Surrogate-model predictions

Q: What does ML-DFT-HSE06 give for As migration by the interstitial mechanism in YF3 in Pnma (orthorhombic, charge +5)?
A: The migration barrier is 2.37 eV.

Task: estimate the ML-DFT-r2SCAN result for zirconium interstitial migration in diamond-cubic silicon (q=0).
Answer: migration barrier 2.19 eV

Q: What does ML-DFT-r2SCAN give for hafnium interstitial migration in zinc-blende ZnTe (q=+2)?
A: The migration barrier is 1.52 eV.

Task: estimate the estimated DFT-r2SCAN result for platinum interstitial migration in bixbyite scandium oxide (q=0).
Answer: migration barrier 1.36 eV

Task: estimate the estimated DFT-r2SCAN result for diffusion of the Zn_Si-Va_Si complex in fluorite-type cobalt disilicide.
Answer: migration barrier 1.84 eV

Q: What does ML-estimated DFT-r2SCAN give for sulfur interstitial migration in zinc-blende gallium antimonide (q=0)?
A: The migration barrier is 0.75 eV.

Q: What does ML-predicted DFT-HSE06 give for Na migration by the interstitial mechanism in Y2O3 in Ia-3 (bixbyite, charge +1)?
A: The migration barrier is 1.38 eV.

Task: estimate the estimated DFT-r2SCAN result for diffusion of the S_C-Va_C complex in diamond-cubic carbon (q=-2).
Answer: migration barrier 7.44 eV

Task: estimate the ML-DFT-r2SCAN result for scandium interstitial migration in rock-salt magnesium oxide (q=+3).
Answer: migration barrier 2.29 eV

Task: estimate the surrogate DFT-r2SCAN result for diffusion of the P_Ti-Va_Ti complex in anatase titanium dioxide (q=-3).
Answer: migration barrier 2.65 eV

Task: estimate the ML-DFT-r2SCAN result for Be migration by the vacancy mechanism in ZrO2 in P42/nmc (tetragonal, on Zr's site, paired with a vacancy of Zr, charge -6).
Answer: migration barrier 2.23 eV

Q: What does ML-estimated DFT-r2SCAN give for indium interstitial migration in zinc-blende cadmium telluride (q=+3)?
A: The migration barrier is 1.05 eV.

Task: estimate the surrogate DFT-r2SCAN result for Be migration by the interstitial mechanism in ZnSe in F-43m (zinc-blende, charge 0).
Answer: migration barrier 0.73 eV

Q: What does ML-estimated DFT-r2SCAN give for tellurium interstitial migration in zinc-blende boron arsenide (q=+1)?
A: The migration barrier is 1.97 eV.

Task: estimate the ML-predicted DFT-HSE06 result for manganese interstitial migration in wurtzite gallium nitride (q=0).
Answer: migration barrier 0.84 eV

Task: estimate the surrogate DFT-r2SCAN result for diffusion of the Be_Ga-Va_Ga complex in zinc-blende gallium phosphide (q=-4).
Answer: migration barrier 2.08 eV

Task: estimate the ML-DFT-r2SCAN result for W migration by the vacancy mechanism in SiC in F-43m (3C, on C's site, paired with a vacancy of C, charge 0).
Answer: migration barrier 5.17 eV

Task: estimate the ML-estimated DFT-r2SCAN result for bismuth interstitial migration in α-quartz germanium dioxide (q=+1).
Answer: migration barrier 0.82 eV

Q: What does ML-DFT-HSE06 give for W migration by the interstitial mechanism in Y3Al5O12 in Ia-3d (garnet, charge +2)?
A: The migration barrier is 1.38 eV.

Q: What does ML-estimated DFT-r2SCAN give for ruthenium interstitial migration in zinc-blende boron nitride (q=+2)?
A: The migration barrier is 2.85 eV.

Q: What does estimated DFT-r2SCAN give for diffusion of the As_Ti-Va_Ti complex in hcp titanium?
A: The migration barrier is 0.97 eV.

Q: What does ML-predicted DFT-r2SCAN give for cobalt interstitial migration in ordered zinc-blende In₀.₅Ga₀.₅As (q=+3)?
A: The migration barrier is 0.74 eV.

Task: estimate the ML-estimated DFT-r2SCAN result for titanium interstitial migration in β-silicon nitride (q=+4).
Answer: migration barrier 0.64 eV

Q: What does surrogate DFT-r2SCAN give for diffusion of the Se_O-Va_O complex in polar orthorhombic hafnium oxide (q=+2)?
A: The migration barrier is 1.98 eV.